Surrogate-model predictions.

Formula & Theory & Remark & Result \\
\hline
a-S$_{73}$Ge$_{23}$Sb$_4$ & ML-r2SCAN+D3 & a learned potential made the glass & formation energy -0.19 eV/atom \\
interface of GaAs$_{1-x}$P$_x$ (x = 0.875) with B$_x$Ga$_{1-x}$As (x = 0.9375) on GaP(001) & ML-HSE06 + SOC & this method failed a lab check & hole barrier from the first layer into the second -0.45 eV \\